Estimates from a network trained on simulations for real and hypothetical materials (not simulated directly)

We ran ML-r2SCAN with HSE06's shift on amorphous Si59La34N7 oxide (remark: a learned potential made the glass; this method failed a lab check) and found that its predicted Tauc gap is 6.05 eV.
We ran ML-r2SCAN with HSE06's shift on glassy (Ta2O5)0.711(ZrO2)0.246(Nb2O5)0.044 (remark: a learned potential made the glass; this method failed a lab check) and found that its predicted Tauc gap is 4.60 eV.
When glassy Nb2O5–Ta2O5 (55 mol% Nb2O5, 45 mol% Ta2O5) is calculated with ML-r2SCAN with HSE06's shift (remark: a learned potential made the glass; this method failed a lab check), the predicted Tauc gap is 4.26 eV.
When glassy (Ta2O5)0.299(MgO)0.481(GeO2)0.221 is calculated with ML-r2SCAN with HSE06's shift (remark: a learned potential made the glass; this method failed a lab check), the predicted Tauc gap is 4.97 eV.
When glassy (Ta2O5)0.342(TiO2)0.43(BaO)0.228 is calculated with ML-r2SCAN with HSE06's shift (remark: a learned potential made the glass; this method failed a lab check), the predicted Tauc gap is 4.38 eV.
We ran ML-r2SCAN with HSE06's shift on glassy (Nb2O5)0.299(HfO2)0.325(TiO2)0.234(GeO2)0.143 (remark: a learned potential made the glass; this method failed a lab check) and found that its predicted Tauc gap is 4.24 eV.
We ran ML-r2SCAN with HSE06's shift on glassy Ta23In21Se24S32 (at.%) (remark: a learned potential made the glass; this method failed a lab check) and found that its predicted Tauc gap is 1.71 eV.
When amorphous P60La38Y2 oxynitride with 70% N is calculated with ML-r2SCAN with HSE06's shift (remark: a learned potential made the glass; this method failed a lab check), the predicted Tauc gap is 4.06 eV.
We ran ML-r2SCAN with HSE06's shift on amorphous La62Cu22Hf12Lu4 oxide (remark: a learned potential made the glass; this method failed a lab check) and found that its predicted Tauc gap is 4.17 eV.
We ran ML-r2SCAN with HSE06's shift on glassy Sc0.75B0.25O0.75N0.5 (remark: a learned potential made the glass; this method failed a lab check) and found that its predicted Tauc gap is 3.77 eV.
When glassy Si0.56P0.23Al0.21O1.39N0.41 is calculated with ML-r2SCAN with HSE06's shift (remark: a learned potential made the glass; this method failed a lab check), the predicted Tauc gap is 5.94 eV.
When glassy Ge6As45Te49 (at.%) is calculated with ML-r2SCAN with HSE06's shift (remark: a learned potential made the glass; this method failed a lab check), the predicted Tauc gap is 0.71 eV.